Machine-learning estimates, not calculations

At the ML-r2SCAN+rVV10 level, copper diselenide (001) [Pnnm] on an AgCu₂PS₄(010) [Pmn2₁] substrate (remark: this method failed a lab check: work of separation) shows a separation work of 0.6 J/m2.